ML estimates for possibly hypothetical materials:

formula & functional & remark & result \\
\hline
Cu2ZnGeS4(001) [I-42m]/ZnSe(100) [F-43m] interface & ML-r²SCAN+rVV10 with HSE06 band edges & - & valence band lineup (Cu2ZnGeS4 measured from ZnSe) -0.41 eV \\
MgGeO3(010) [C2/c]/SrS2(112) [I4/mcm] interface & ML-r²SCAN+rVV10 with HSE06 band edges & - & valence band lineup (MgGeO3 measured from SrS2) -3.38 eV \\
R-3m Sr3P2O8(01-12) on F-43m GaSb(100), fit 4 & ML-r²SCAN+rVV10 with HSE06 band edges & - & valence band lineup (Sr3P2O8 measured from GaSb) -4.34 eV \\
BaSe(100) [Fm-3m]/GeTe(111) [Fm-3m] interface & ML-r²SCAN+rVV10 with HSE06 band edges & - & valence band lineup (BaSe measured from GeTe) -1.70 eV \\
ZnPtF6(01-12) [R-3]/LaYO3(110) [Pnma] interface & ML-r²SCAN+rVV10 with HSE06 band edges & - & valence band lineup (ZnPtF6 measured from LaYO3) -1.79 eV \\
CuAlS2(103) [I-42d]/Si2CN4(100) [Aea2] interface & ML-r²SCAN+rVV10 with HSE06 band edges & - & valence band lineup (CuAlS2 measured from Si2CN4) 1.46 eV \\
CaZrO3(001) [Pnma]/BaTiO3(210) [P4mm] interface, coincidence cell 3 & ML-r²SCAN+rVV10 with HSE06 band edges & - & valence band lineup (CaZrO3 measured from BaTiO3) -0.75 eV \\
P42/mnm MgF2(100) on R3m BaTiO3(11-20) & ML-r²SCAN+rVV10 with HSE06 band edges & - & valence band lineup (MgF2 measured from BaTiO3) -3.15 eV \\
P-3m1 La2O2Se(0001) on Fd-3m Ge(110) & ML-r²SCAN+rVV10 with HSE06 band edges & - & valence band lineup (La2O2Se measured from Ge) -1.79 eV \\
KDyS2(10-11) [R-3m]/CuAlO2(11-20) [P63/mmc] interface, coincidence cell 3 & ML-r²SCAN+rVV10 with HSE06 band edges & 4f levels left out & valence band lineup (KDyS2 measured from CuAlO2) -0.08 eV \\
CaF2(111) [Fm-3m]/InP(110) [F-43m] interface & ML-r²SCAN+rVV10 with HSE06 band edges & - & valence band lineup (CaF2 measured from InP) -5.02 eV \\
F-43m InP(100) on Fm-3m NaBr(100) & ML-r²SCAN+rVV10 with HSE06 band edges & - & valence band lineup (InP measured from NaBr) 2.48 eV \\
Mg2Si(110) [Fm-3m]/ZnSe(110) [F-43m] interface & ML-r²SCAN+rVV10 with HSE06 band edges & - & valence band lineup (Mg2Si measured from ZnSe) 1.48 eV \\
P-3m1 CaMg2As2(0001) on Pm-3m SrTiO3(100), fit 2 & ML-r²SCAN+rVV10 with HSE06 band edges & - & valence band lineup (CaMg2As2 measured from SrTiO3) 2.99 eV \\
Pn-3m SiC2N4(100) on R-3c LaAlO3(11-20) & ML-r²SCAN+rVV10 with HSE06 band edges & - & valence band lineup (SiC2N4 measured from LaAlO3) 0.25 eV \\
MgS(100) [Fm-3m]/AlInN2(110) [Pmc21] [wurtzite (10-10)] interface, coincidence cell 2 & ML-r²SCAN+rVV10 with HSE06 band edges & - & valence band lineup (MgS measured from AlInN2) -0.04 eV \\
Fm-3m RbH(110) on P-62m SrP(10-10) & ML-r²SCAN+rVV10 with HSE06 band edges & - & valence band lineup (RbH measured from SrP) -2.50 eV \\
Pm-3m CsPbCl3(100) on P42/nmc HfO2(101), fit 3 & ML-r²SCAN+rVV10 with HSE06 band edges & - & valence band lineup (CsPbCl3 measured from HfO2) 2.73 eV \\
Rb2Se(111) [Fm-3m]/Gd3GaO6(110) [Cmc21] interface & ML-r²SCAN+rVV10 with HSE06 band edges & 4f levels left out & valence band lineup (Rb2Se measured from Gd3GaO6) 1.70 eV \\
AgBr(100) [Fm-3m]/SnF3(100) [Fm-3m] interface & ML-r²SCAN+rVV10 with HSE06 band edges & - & valence band lineup (AgBr measured from SnF3) 1.90 eV \\
LiNbO2(0001) [P63/mmc]/BaSnO3(110) [Pm-3m] interface, coincidence cell 3 & ML-r²SCAN+rVV10 with HSE06 band edges & - & valence band lineup (LiNbO2 measured from BaSnO3) 2.93 eV \\
Fm-3m KBr(100) on P21/c Sr2B2O5(100), fit 3 & ML-r²SCAN+rVV10 with HSE06 band edges & - & valence band lineup (KBr measured from Sr2B2O5) -0.31 eV \\
LuNiSb(110) [F-43m]/CuInSe2(110) [I-42d] interface & ML-r²SCAN+rVV10 with HSE06 band edges & - & valence band lineup (LuNiSb measured from CuInSe2) 0.78 eV \\
Ba4Ta2O9(0001) [P63/m]/CaIr2P2(0001) [P3221] interface & ML-r²SCAN+rVV10 with HSE06 band edges & - & valence band lineup (Ba4Ta2O9 measured from CaIr2P2) -2.70 eV \\
Gd3BiO3(100) [C2/m]/BaSrTi2O6(100) [I4mm] [perovskite (110)] interface & ML-r²SCAN+rVV10 with HSE06 band edges & 4f levels left out & valence band lineup (Gd3BiO3 measured from BaSrTi2O6) 3.82 eV \\
ZnSnAs2(101) [I-42d]/RuSi(100) [P213] interface & ML-r²SCAN+rVV10 with HSE06 band edges & - & valence band lineup (ZnSnAs2 measured from RuSi) -0.09 eV \\
ZnS(110) [F-43m]/Ag2BaGeS4(110) [I-42m] interface & ML-r²SCAN+rVV10 with HSE06 band edges & - & valence band lineup (ZnS measured from Ag2BaGeS4) -1.23 eV \\
Sb2Se3(100) [Pnma]/NaBr(100) [Fm-3m] interface & ML-r²SCAN+rVV10 with HSE06 band edges & - & valence band lineup (Sb2Se3 measured from NaBr) 1.43 eV \\
PbTiO3(100) [P4mm]/GeTe(111) [Fm-3m] interface & ML-r²SCAN+rVV10 with HSE06 band edges & - & valence band lineup (PbTiO3 measured from GeTe) -2.33 eV \\
R-3 CaSnO3(0001) on R-3m Sr2NI(10-11) & ML-r²SCAN+rVV10 with HSE06 band edges & - & valence band lineup (CaSnO3 measured from Sr2NI) -2.50 eV \\
LiI(100) [Fm-3m]/SiC(110) [F-43m] interface & ML-r²SCAN+rVV10 with HSE06 band edges & - & valence band lineup (LiI measured from SiC) -0.62 eV \\
SnF3(100) [Fm-3m]/PrAlO3(01-12) [R-3c] interface & ML-r²SCAN+rVV10 with HSE06 band edges & 4f levels left out & valence band lineup (SnF3 measured from PrAlO3) -0.49 eV \\